Machine-learning estimates, not calculations

Formula & Theory & Remark & Work of separation W$_{sep}$ [J/m2] \\
\hline
P-3m1 PtSe2(0001) on P-3m1 Ag2BaS2(0001) & ML-estimated r2SCAN+rVV10 & this method failed a lab check: work of separation & 0.6 \\